Surrogate-model predictions

compound; symmetry; case; theory; remark; transition level below conduction band (+2/+1) [eV]
4H-SiC; P63mc, hexagonal; Al replacing Si next to a N interstitial; ML-predicted HSE; shallow levels aren't counted; 2.99